Machine-learning estimates for known or invented materials (not first-principles results)

ML-r²SCAN+U predicts that NiMn2O8 [P-3] has an electron mass (in the ab plane) of 2.30 m_e.

ML-r2SCAN predicts that Mg2AgAu6P [C2/m] has a reflectance (450 nm) of 61.5 %.

ML-r2SCAN predicts that Hf9Mg2AgW24 [R3m] has a highest plasma frequency of 3.54 eV.

ML-r2SCAN gives CaScNi2Si2 [P21/m] a resistivity times mean free path along worst axis of 34.8 ×10⁻¹⁶ Ω m².

ML-r2SCAN gives Ba2PbO4 [Pbam] a predicted least direct gap of 1.79 eV.

ML-r²SCAN+U predicts that MgCr2TiO6 [R3] has an electron density of states mass of 10.4 m_e.

ML-r2SCAN gives SrAu2Si5 [Immm] an interband ε2 (0.5 eV) of 43.5.

ML-r2SCAN predicts that CaRh2GaSi [I4mm] has a mean interband ε2 from 800 to 2500 nm of 21.6.

ML-r²SCAN+rVV10 shifted to the HSE06 gap gives Ba2Na4Eu3Ge6Br26 [P43212] an onset of direct absorption at 10 per μm of 3.69 eV.

ML-r2SCAN gives La3Cu2Ag [P-3m1] a rms Fermi velocity of 5.35 ×10⁵ m/s.

ML-r²SCAN+U gives SnV2(As2O7)2 [P1] a Curie Weiss temperature of 4 K.

ML-r2SCAN gives CaGd2(O2)(SbO4)2 [Fdd2] a formation energy with spin-orbit coupling of -2.48 eV/atom.

ML-HSE06 predicts that C6H12Cl2CaTe2 [Cmc21] has a birefringence of 0.206.

ML-r2SCAN predicts that MgPdAl3 [I4mm] has a resistivity times mean free path along best axis of 11.0 ×10⁻¹⁶ Ω m².

ML-r²SCAN+U shifted to the HSE06 gap gives KBaLiUCl6 [Pban] a refractive index at 589 nm (along c) of 1.75.

ML-r2SCAN predicts that Cu4Au3Al [P-1] has a resistivity times mean free path of 10.7 ×10⁻¹⁶ Ω m².